Surrogate-model predictions

Task: estimate the surrogate HSE06 result for the Ag–Ga complex (Ag_Sn–Ga_Sn) in cassiterite (SnO2) (remark: shallow levels aren't counted).
Answer: (3-/4-) thermodynamic transition level below the conduction band edge 0.25 eV

Q: What does ML-HSE06 give for the Ge–K complex (Ge_Si–K_Hf) in zircon-type HfSiO4 (remark: shallow levels aren't counted)?
A: The (1+/0) thermodynamic transition level below the conduction band edge is 6.51 eV.

Task: estimate the ML-estimated HSE06 result for Be on Al's site next to Nb on Al's site in α-Al2O3 [R-3c] (remark: shallow levels aren't counted).
Answer: (1-/2-) thermodynamic transition level below the conduction band edge 0.59 eV

Q: What does ML-predicted HSE06 give for the S–Zn complex (S_O–Zn_Si) in α-quartz SiO2 [P3_221, no. 154] (remark: shallow levels aren't counted)?
A: The (1+/0) thermodynamic transition level below the conduction band edge is 5.52 eV.

Task: estimate the estimated HSE06 result for the B–Na complex (B_Mo–Na_Mo) in 2H-MoS2 (remark: shallow levels aren't counted).
Answer: (0/1-) thermodynamic transition level below the conduction band edge 1.33 eV

Q: What does ML-HSE06 give for the B–P complex (B_N–P_B) in h-BN (remark: shallow levels aren't counted)?
A: The (1-/2-) thermodynamic transition level below the conduction band edge is 0.42 eV.

Q: What does ML-predicted HSE06 give for the Si–Cu complex (Si_Hf–Cu_i) in ordered Hf0.5Zr0.5O2 [Pc, no. 7] (ordered alloy structure) (remark: shallow levels aren't counted)?
A: The (3+/2+) thermodynamic transition level below the conduction band edge is 4.9 eV.

Task: estimate the ML-predicted HSE06 result for the B–H complex (B_C–H_i) in diamond (C) (remark: shallow levels aren't counted).
Answer: (1-/2-) thermodynamic transition level below the conduction band edge 0.25 eV